Estimated by a model fitted to DFT

[ML-estimated r²SCAN+rVV10] Sr3SnO(110) [Pm-3m]/cobalt(10-10) [P63/mmc] junction: W_sep = 1.7 J/m²
[ML-estimated r²SCAN+rVV10] zirconium(10-11) [P63/mmc]/hafnium diselenide (0001) [P-3m1] junction (remark: this method failed a lab check: work of separation): W_sep = 1.8 J/m²
[ML-estimated r²SCAN+rVV10] platinum(111) [Fm-3m]/BaNb4O6(001) [P4/mmm] junction: W_sep = 2.2 J/m²
[ML-estimated r²SCAN+rVV10] tantalum disilicide (10-10) [P6422]/nickel monoboride (111) [Cmcm] junction: W_sep = 3.5 J/m²
[ML-estimated r²SCAN+rVV10] P6/mmm LaZn5(11-21) on P63/mmc Ru(10-10): W_sep = 3.8 J/m²
[ML-estimated r²SCAN+rVV10] ScPt3(110) [Pm-3m]/Sr2Ru3O10(10-1) [C2/m] junction: W_sep = 3.7 J/m²
[ML-estimated r²SCAN+rVV10] Ti2Se(100) [Pnnm]/vanadium(100) [Im-3m] junction: W_sep = 3.6 J/m²
[ML-estimated r²SCAN+rVV10] rubidium azide (001) [I4/mcm]/PtGeSe(010) [Pca21] junction: W_sep = 0.6 J/m²
[ML-estimated r²SCAN+rVV10] Fm-3m Pd(100) on Fm-3m K2Te(111) (remark: this method failed a lab check: work of separation): W_sep = 1 J/m²
[ML-estimated r²SCAN+rVV10] R3m GeTe(11-20) on Cmc21 Gd3GaO6(110): W_sep = 0.5 J/m²
[ML-estimated r²SCAN+rVV10] palladium(111)–Co-terminated cobalt monosilicide (111) interface (remark: this method has passed no lab check, and failed one on pairs that react): W_sep = 3.9 J/m²
[ML-estimated r²SCAN+rVV10] I4/mcm TlSe(211) on Fm-3m MgO(100): W_sep = 0.5 J/m²
[ML-estimated r²SCAN+rVV10] P-43m Cu3TaTe4(100) on I-42m Cu2ZnSiTe4(001): W_sep = 0.8 J/m²
[ML-estimated r²SCAN+rVV10] zirconium triselenide (001) [P21/m]/calcium tungstate (001) [I41/a] junction: W_sep = 0.3 J/m²
[ML-estimated r²SCAN+rVV10] yttrium fluoride (010) [Pnma]/barium selenide (100) [Fm-3m] junction: W_sep = 0.3 J/m²
[ML-estimated r²SCAN+rVV10] scandium trialuminide (110) [Pm-3m]/titanium diboride (10-12) [P6/mmm] junction: W_sep = 3.4 J/m²
[ML-estimated r²SCAN+rVV10] Fm-3m Cu(111) on F-43m ScPtSb(100) (remark: this method failed a lab check: work of separation): W_sep = 2 J/m²
[ML-estimated r²SCAN+rVV10] P63/mmc Co(10-10) on Im-3m Nb(100): W_sep = 4.2 J/m²
[ML-estimated r²SCAN+rVV10] titanium diboride (10-11) [P6/mmm]/beryllium oxide (11-20) [P63mc] junction (remark: this method failed a lab check: work of separation): W_sep = 0.8 J/m²
[ML-estimated r²SCAN+rVV10] Nb2AlC(0001) [P63/mmc]/zinc germanium phosphide (101) [I-42d] junction (remark: this method failed a lab check: work of separation): W_sep = 3.3 J/m²
[ML-estimated r²SCAN+rVV10] CuAl(001) [C2/m]/barium oxide (100) [Fm-3m] junction (remark: this method failed a lab check: work of separation): W_sep = 1.3 J/m²
[ML-estimated r²SCAN+rVV10] nickel antimonide (10-11) [P63/mmc]/palladium(100) [Fm-3m] junction: W_sep = 3.5 J/m²
[ML-estimated r²SCAN+rVV10] Cmcm BaPd(111) on I-4 Ni3P(100): W_sep = 2.3 J/m²
[ML-estimated r²SCAN+rVV10] ScPt3(111) [Pm-3m]/YGe3(010) [Cmcm] junction: W_sep = 3.3 J/m²